Machine-learning estimates, not calculations

Q: What does ML-predicted HSE06 give for substitutional Ti on the Mo site immediately neighbouring As on the S sublattice in bulk 2H-MoS2?
A: The binding energy of the pair in charge state 0 is 0.43 eV.

Q: What does ML-estimated HSE06 give for the nearest-neighbour pair of one Sc atom in place of a host Mg atom and K at an interstitial site in rock-salt MgO?
A: The binding energy of the +1 complex is 0.15 eV.

Task: estimate the ML-estimated HSE06 result for the 1NN complex of one H atom in an interstitial position with Sn on the B sublattice in bulk hexagonal BN.
Answer: binding energy (positive if they attract) (Sn_B(+1) + H_i(-1) → Sn_B–H_i(0)) 3.03 eV

Q: What does ML-estimated HSE06 give for the Ni_i defect directly beside the Li interstitial in wurtzite AlN?
A: The fixed-charge binding energy (q = +2) is -0.4 eV.

Q: What does ML-estimated HSE06 give for interstitial K next to a Na atom at an interstitial site in germanium?
A: The pair binding energy at total charge 0 is 0.04 eV.

Task: estimate the ML-estimated HSE06 result for a single Co interstitial adjacent to an extra Na atom between lattice sites in alpha-Al2O3.
Answer: binding energy (positive if they attract) (between neutral defects) 1.88 eV

Q: What does ML-predicted HSE06 give for C on Hf's site next to Se on O's site in monoclinic HfO2 [P21/c]?
A: The binding energy (positive if they attract) (Fermi level at the conduction band's bottom) is 2.19 eV.

Task: estimate the estimated HSE06 result for the C_Ca-K_i complex in fluorite CaF2.
Answer: complex binding energy for total charge +1 0.81 eV

Q: What does estimated HSE06 give for substitutional N on the O sublattice beside a B_Ti substitution in anatase TiO2?
A: The binding energy (Fermi level at mid-gap) is 2.58 eV.

Q: What does surrogate HSE06 give for In at a site normally held by Si directly beside a single Mn atom replacing Si in hafnon, HfSiO4?
A: The binding energy (positive if they attract) (In_Si(-1) + Mn_Si(-1) → In_Si–Mn_Si(-2)) is -0.2 eV.

Task: estimate the surrogate HSE06 result for a nearest-neighbor pair of a F_i interstitial and a Ni_W substitution in 2H-WSe2 [P63/mmc].
Answer: pair binding energy for a Fermi level at mid-gap 0 eV

Q: What does ML-predicted HSE06 give for the 1NN complex of Y at a site normally held by Zn with an interstitial H atom in crystalline InGaZnO4, with Ga and Zn ordered in rows?
A: The energy lowering upon pairing, Y_Zn(+1) + H_i(+1) → Y_Zn–H_i(+2) is -0.18 eV.

Q: What does estimated HSE06 give for a nearest-neighbor pair of a Cl interstitial and B replacing a Ga atom in wurtzite GaN?
A: The binding energy in the neutral charge state is 1.31 eV.

Q: What does ML-estimated HSE06 give for the Hf_Ge-Cl_i complex in quartz-type GeO2?
A: The binding energy (positive if they attract) (Hf_Ge(0) + Cl_i(0) → Hf_Ge–Cl_i(0)) is 0.64 eV.

Task: estimate the ML-predicted HSE06 result for a single H interstitial paired with an extra Co atom between lattice sites at nearest-neighbour distance in wurtzite ZnO [P63mc].
Answer: binding energy (positive if they attract) (Co_i(+2) + H_i(+1) → Co_i–H_i(+3)) -0.87 eV

Task: estimate the ML-estimated HSE06 result for a Li_i interstitial beside a Li_i interstitial in 2H-WS2 [P63/mmc].
Answer: defect-pair binding energy for Li_i(+1) + Li_i(+1) + 2 e⁻ → Li_i–Li_i(0) -0.42 eV